Estimates from a network trained on simulations (not first-principles results)

[ML-r2SCAN+rVV10] RbAs2Te4 [P1], (001) surface: surface energy = 0.21 J/m²
[ML-r2SCAN] Ni5Al8La2Ca2 [P4/mmm, No. 123], (102)-oriented surface: surface energy = 1.23 J/m²
[ML-r2SCAN] ZnTiO3 [R3c, No. 161], (11-23)-oriented surface: surface energy = 1.31 J/m²
[ML-r2SCAN+rVV10] AlCa3Sb3 [Pnma, No. 62], (100)-oriented surface: surface energy = 0.60 J/m²
[ML-r2SCAN] Zr4Ra5BN5 [P-4, No. 81], (103)-oriented surface: surface energy = 0.47 J/m²
[ML-r2SCAN] Zn5Ru5Y2 [Pmmm, No. 47], (101)-oriented surface: surface energy = 1.71 J/m²
[ML-r2SCAN] HfZr3N4 [R-3m, No. 166], (01-12)-oriented surface: surface energy = 2.04 J/m²
[ML-r2SCAN] CrFe2 [Cmmm], (131) surface: surface energy = 2.51 J/m²
[ML-r2SCAN] InMg2Y4Li2Ge5 [Pm, No. 6], (010)-oriented surface: surface energy = 1.06 J/m²
[ML-r2SCAN] Th4Co7Ga6 [Im-3m], (211) surface: surface energy = 1.38 J/m²
[ML-r2SCAN] AlFe10B3 [Fm-3m, No. 225], (311)-oriented surface: surface energy = 2.48 J/m²
[ML-r2SCAN+rVV10] Ba6Ge2ON [P2, No. 3], (121)-oriented surface: surface energy = 0.53 J/m²
[ML-r2SCAN] Cu4HfSc2Ge4 [Immm, No. 71], (001)-oriented surface: surface energy = 1.49 J/m²
[ML-r2SCAN] Mg3CaRb4I12 [R-3m, No. 166], (0001)-oriented surface: surface energy = 0.08 J/m²
[ML-r2SCAN+D4] La2PBr2 [P-3m1, No. 164], (0001)-oriented surface: surface energy = 0.06 J/m²
[ML-r2SCAN] Zr9Mg6N16 [I-42m, No. 121], (112)-oriented surface: surface energy = 1.80 J/m²
[ML-r2SCAN] H2SeO4 [P212121, No. 19], (011)-oriented surface: surface energy = 0.16 J/m²
[ML-r2SCAN+U] GaAlLa2SrBaS8 [P21, No. 4], (10-2)-oriented surface: surface energy = 0.59 J/m²
[ML-r2SCAN] In3AgNiRh4Mn3 [P21, No. 4], (001)-oriented surface: surface energy = 1.34 J/m²
[ML-LDA] TaMo3 [Fm-3m], (110) surface: surface energy = 3.27 J/m²
[ML-r2SCAN] Fe6GaGe [P4/mmm], (112) surface: surface energy = 1.89 J/m²
[ML-r2SCAN] AgCsH2 [I-42d, No. 122], (110)-oriented surface: surface energy = 0.18 J/m²
[ML-r2SCAN+rVV10] CaPb3Se4 [Cmmm], (010) surface: surface energy = 0.40 J/m²
[ML-r2SCAN] Mg10Ga14Ge7N30 [I-42m], (001) surface: surface energy = 2.27 J/m²
[ML-r2SCAN] lanthanum metaphosphate (LaP3O9) [Cc, No. 9], (010)-oriented surface: surface energy = 0.85 J/m²
[ML-r2SCAN] GaMg2Ag2YTe2O12 [I41/acd, No. 142], (101)-oriented surface: surface energy = 1.20 J/m²
[ML-r2SCAN] VMn3Hf2Ge4B6 [Cmcm, No. 63], (150)-oriented surface: surface energy = 1.65 J/m²
[ML-r2SCAN] KVO2(SO4)·H2O [P212121], (001) surface: surface energy = 0.28 J/m²
[ML-r2SCAN] MnSr8Si2O14 [C2, No. 5], (010)-oriented surface: surface energy = 0.97 J/m²
[ML-r2SCAN+rVV10] Au3BiInK [Pnma, No. 62], (013)-oriented surface: surface energy = 0.63 J/m²
[ML-r2SCAN] SrTbMgNbO6 [Pc], (010) surface: surface energy = 1.35 J/m²
[ML-r2SCAN] Sc5Se6Sb2 [P21, No. 4], (100)-oriented surface: surface energy = 0.44 J/m²